{"compound": "β-Al0.5Ga1.5O3/β-Al1.25In0.5Ga0.25O3 on β-Al0.75Ga1.25O3(−201)", "method": "an ML model of a dielectric-dependent hybrid + spin-orbit coupling", "remark": "this method failed a lab check", "band offset CBM(second layer) − CBM(first layer) [eV]": 0.19}
{"compound": "NaTaO3–YScO3 heterointerface grown on Sr0.5Ca0.5HfO3(001)", "method": "an ML model of a dielectric-dependent hybrid + spin-orbit coupling", "remark": "this method failed a lab check", "band offset CBM(second layer) − CBM(first layer) [eV]": 2.53}
{"compound": "BiAlxLu1−xO3 (x = 0.75)–CaxPb1−xSnO3 (x = 0.5) heterointerface grown on SrTiO3(001)", "method": "an ML model of a dielectric-dependent hybrid + spin-orbit coupling", "remark": "this method failed a lab check", "band offset CBM(second layer) − CBM(first layer) [eV]": 0.58}
{"compound": "PbSn0.25Ti0.75O3/SrHfO3 on Ca0.5Pb0.5Zr0.75Ti0.25O3(001)", "method": "an ML model of a dielectric-dependent hybrid + spin-orbit coupling", "remark": "this method failed a lab check", "band offset CBM(second layer) − CBM(first layer) [eV]": 2.55}